Estimates for ideal, clean interfaces

With ML-estimated r²SCAN+rVV10, we obtain for NbAs(001) on a LaH2(111) substrate an ideal work of separation (W_sep) of 2.67 J/m2.
Calculations on Fm-3m Ac(111) on Pna21 BeSiN2(010) with ML-estimated r²SCAN+rVV10 (remark: this method failed a lab check: work of separation) yield an ideal work of separation (W_sep) of 2.18 J/m2.
With ML-estimated r²SCAN+rVV10, we obtain for P-3m1 Pd3P2S8(0001) on Pnma SrY2O4(100) an ideal work of separation (W_sep) of 0.33 J/m2.
Calculations on Pmn21 Cu2HgSiSe4(010) on P-3m1 Nd2O2S(0001) with ML-estimated r²SCAN+rVV10 yield an ideal work of separation (W_sep) of 0.7 J/m2.
With ML-estimated r²SCAN+rVV10, we obtain for PtCoO2(11-20) on a Sm(0001) substrate an ideal work of separation (W_sep) of 4.49 J/m2.
With ML-estimated r²SCAN+rVV10, we obtain for Co2FeAl(100) on an YPtSb(100) substrate (remark: this method failed a lab check: work of separation) an ideal work of separation (W_sep) of 2.52 J/m2.
With ML-estimated r²SCAN+rVV10, we obtain for CuNbO3(110) on a KCl(110) substrate an ideal work of separation (W_sep) of 0.63 J/m2.
Calculations on CuSbS2(001) on a cubic SrZrO3(100) substrate with ML-estimated r²SCAN+rVV10 yield an ideal work of separation (W_sep) of 0.71 J/m2.
With ML-estimated r²SCAN+rVV10, we obtain for IrGe(001) on a trigonal Pr2O3(01-11) substrate (remark: this method failed a lab check: work of separation) an ideal work of separation (W_sep) of 1.45 J/m2.
With ML-estimated r²SCAN+rVV10, we obtain for CoGe2(110) on a ThTe(111) substrate an ideal work of separation (W_sep) of 2.95 J/m2.
Calculations on BaZrN2(001) on an AgBr(100) substrate with ML-estimated r²SCAN+rVV10 yield an ideal work of separation (W_sep) of 1 J/m2.
Calculations on Cmcm ScGe2(021) on Fm-3m NbC(100) with ML-estimated r²SCAN+rVV10 yield an ideal work of separation (W_sep) of 1.63 J/m2.